{"formula": "junction between silicon and Si0.125Ge0.84375Sn0.03125, (001) orientation, at the in-plane lattice constant of Si0.75Ge0.25", "xc": "ML-HSE06 + spin-orbit coupling", "remark": "this method failed a lab check", "band offset CBM(second layer) − CBM(first layer) [eV]": 0.46}
{"formula": "Ti10Nb4Ga intermetallic", "sg": "C2/m", "case": "(31-2) face", "xc": "ML-r2SCAN", "electron work function [eV]": 4.34}